Estimated by a model fitted to DFT

ML-predicted r²SCAN+rVV10 run on pyrite-type CuS2 (110) with a hexagonal YGa2 (10-11) overlayer finished: work of separation = 2.48 J/m²
ML-predicted r²SCAN+rVV10 run on Cmcm CaTi2O4(001) on Pna21 ZnCl2(010) (remark: this method failed a lab check: work of separation) finished: work of separation = 1.39 J/m²
ML-predicted r²SCAN+rVV10 run on rhombohedral Sr2NBr (10-14) with a hexagonal Nb2AlC (10-10) overlayer (remark: this method failed a lab check: work of separation) finished: work of separation = 1.07 J/m²
ML-predicted r²SCAN+rVV10 run on cubic ZrN (100) with an orthorhombic V6Si5 (110) overlayer finished: work of separation = 2.37 J/m²
ML-predicted r²SCAN+rVV10 run on Fm-3m PbSe(111) on P4mm PbTiO3(100) finished: work of separation = 0.65 J/m²
ML-predicted r²SCAN+rVV10 run on hexagonal BN (0001) with a C15 MgCu2 (111) overlayer (remark: this method failed a lab check: work of separation) finished: work of separation = 0.59 J/m²
ML-predicted r²SCAN+rVV10 run on Pnma HfSi(001) on I41/amd Sn(101) finished: work of separation = 1.87 J/m²
ML-predicted r²SCAN+rVV10 run on olivine-type Ca2GeO4 (100) with a rhombohedral CdCN2 (01-12) overlayer finished: work of separation = 0.87 J/m²
ML-predicted r²SCAN+rVV10 run on fcc Th (111) with a rhombohedral Ti5Al2C3 (0001) overlayer finished: work of separation = 2.93 J/m²
ML-predicted r²SCAN+rVV10 run on tetragonal Hf2Ge (211) with a hexagonal Mg (10-10) overlayer finished: work of separation = 2.11 J/m²
ML-predicted r²SCAN+rVV10 run on tetragonal BaMoO4 (101) with a monoclinic ZrS3 (001) overlayer finished: work of separation = 0.3 J/m²
ML-predicted r²SCAN+rVV10 run on brownmillerite-type Ca2Al2O5 (010) with a hexagonal Cd (0001) overlayer (remark: this method failed a lab check: work of separation) finished: work of separation = 0.73 J/m²